Estimates for ideal, clean interfaces

compound & functional & remark & work of separation (WoS) [J m-2] \\
\hline
CrB₄ (101) on top of CaGeN₂ (001) & ML-r2SCAN+rVV10 & this method failed a lab check: work of separation & 3.1 \\